# Output of a DFT surrogate for possibly hypothetical materials (not first-principles results)

formula	symmetry	case	method	remark	result
tetragonal ordered FeGe$_{0.5}$Si$_{0.5}$	#123	(112) surface plane	ML-DFT-r2SCAN	-	work function 4.67 eV
tetragonal MnTi$_4$O$_{10}$	#88	-	ML-DFT-r2SCAN	-	mean electron effective mass 3.9 electron masses
junction between Ga$_{0.8125}$In$_{0.1875}$As and In$_{0.625}$Al$_{0.3125}$Ga$_{0.0625}$P, pseudomorphic on GaAs(001)	-	-	ML-HSE06 + spin-orbit coupling	this method failed a lab check	electron barrier from the first layer into the second 0.49 eV
monoclinic ordered GeAs$_{0.5}$Sb$_{1.5}$	#8	-	ML-r²SCAN+rVV10	-	estimated band gap 0.00 eV